Properties predicted by machine learning for possibly hypothetical materials (not simulated directly):

With ML-r²SCAN+U, we obtain for Ca1 Cr4 Mn2 O14 in P1, no. 1 a second-order elastic constant C<sub>12</sub> of 65 GPa.
Calculations on TaOF3 in Cmcm with ML-r²SCAN+rVV10 yield a second-order elastic constant C<sub>12</sub> of 16 GPa.
Calculations on Te6 Tl2 Zr1 in Cmc2<sub>1</sub>, no. 36 with ML-r²SCAN+rVV10 yield a second-order elastic constant C<sub>12</sub> of 14 GPa.
With ML-DFT-r2SCAN, we obtain for La1 S6 Sc4 in C2/m, no. 12 a second-order elastic constant C<sub>12</sub> of 45 GPa.
Calculations on Co1 Na1 O8 S2 in P-1, no. 2 with ML-r²SCAN+U yield a second-order elastic constant C<sub>12</sub> of 23 GPa.
Calculations on F6 Mg1 Ni2 in P-31m, no. 162 with ML-DFT-r2SCAN yield a second-order elastic constant C<sub>12</sub> of 85 GPa.
With ML-DFT-r2SCAN, we obtain for Zr5C2 in C2/c a second-order elastic constant C<sub>12</sub> of 84 GPa.
Calculations on H21C3S3N19O7F18 in P2 with ML-r²SCAN+rVV10 yield a second-order elastic constant C<sub>12</sub> of 13 GPa.